Surrogate-model predictions

Compound	Symmetry	Case	Functional	Migration barrier [eV]
TiO2	P42/mnm	Y migration by the vacancy mechanism, rutile, on Ti's site, paired with a vacancy of Ti, charge -5	ML-predicted r²SCAN	1.96
diamond-cubic C	Fd3̄m	diffusion of the F_{C}-Vac_{C} complex, q=+1	ML-r²SCAN	5.94
Au	Fm-3m	Sc migration by the vacancy mechanism, fcc, on Au's site, paired with a vacancy of Au	ML-r²SCAN	0.84
tetragonal ZrO₂	P4₂/nmc	Cᵢ migration, q=0	ML-r²SCAN	1.85
garnet Al₅Y₃O₁₂	Ia3̄d	Hfᵢ migration, q=+4	ML-estimated r²SCAN	1.74
zinc blende GaSb	F4̄3m	Zrᵢ migration, q=+4	ML-HSE06	1.76
zinc blende BN	F4̄3m	Kᵢ migration, q=+1	estimated r²SCAN	1.78
bixbyite Y₂O₃	Ia3̄	Scᵢ migration, q=+3	ML-predicted r²SCAN	1.75
ZrSiO4	I41/amd	S migration by the interstitial mechanism, zircon-type, charge 0	surrogate r²SCAN	0.48
rhombohedral TaLiO₃	R3c	Sbᵢ migration, q=-1	surrogate HSE06	0.8
zircon-type HfSiO₄	I4₁/amd	Ptᵢ migration, q=+1	ML-predicted r²SCAN	0.71
C54 TiSi₂	Fddd	diffusion of the Al_{Si}-Vac_{Si} complex	ML-r²SCAN	1.04
MgO	Fm-3m	Cl migration by the interstitial mechanism, rock-salt, charge -1	estimated r²SCAN	1.45
MoS2	P63/mmc	In migration by the interstitial mechanism, bulk 2H, charge +3	ML-predicted HSE06	1.31
wurtzite ZnO	P6₃mc	diffusion of the P_{O}-Vac_{O} complex, q=+1	ML-HSE06	1.88
rutile SnO₂	P4₂/mnm	Moᵢ migration, q=+4	ML-estimated HSE06	1.49